Estimates, from a fitted model

It is well established that the ML-estimated bandgap of Cu0.288Ag0.032Sb2Se3 is 0.67 eV.

It is well established that the ML-estimated bandgap of Rb2CaTe3Bi3Cl7 is 1.4 eV.

It is well established that the ML-estimated bandgap of Ca3Mn2ReO9 is 1.3 eV.

It is well established that the ML-estimated bandgap of NSb (I41md, #109) is 1.1 eV.